Estimated by a model fitted to DFT

Crystal  Symmetry  System  Functional  Remark  Result
monoclinic ZrO₂  P2₁/c  Ti–Ti defect pair (Ti_Zr–Ti_Zr)  ML-estimated HSE06 hybrid DFT  shallow levels aren't counted  transition level below conduction band (0/-1) 1.53 eV
ordered Hf₀.₅Zr₀.₅O₂  Pc  Ga–Zn defect pair (Ga_Hf–Zn_Zr), ordered mixed crystal  surrogate HSE06 hybrid DFT  shallow levels aren't counted  transition level below conduction band (-3/-5) 0.05 eV